However they are worded, all statements below give machine-learned estimates of the named method's results, not calculations or measurements. Some random noise has been added.

Within the ML-predicted HSE06 approximation, the binding energy for neutral defects (> 0 is attractive) for the magnesium-nickel pair (Mg$_{Zn}$–Ni$_{i}$) in zinc-blende ZnSe takes the value 0.91 eV.
Question: For TaSi$_{2}$(10-11) (C40 type) coated with Sn(100), with 1.08 ML of Mg at the boundary (remark: this method has passed no lab check, and failed one on pairs that react), what is the relaxed interfacial work of separation in ML-predicted r2SCAN+rVV10? Answer: 1.5 J m-2.
For reference, the ML-predicted HSE06 binding energy (positive if they attract) (between neutral defects) for a pair made of oxygen at a substitutional site and yttrium at a substitutional site in C (Fd-3m) is 6.9 eV.
Property: binding energy (positive if they attract) (between neutral defects); system: the S_Ge–Mn_Si complex in zinc-blende SiGe (F-43m, #216, ordered alloy); ML-predicted HSE06 value: about 2.6 eV.
